Summary
CsPbI1.47Br1.53
ML-estimated band-gap energy: 2.09 eV